Crystal; Symmetry; Case; Method; Ionization potential (IP) [eV]
Rb3CdBr6; R-3; (01-12) surface; ML-DFT (r2SCAN); 5.9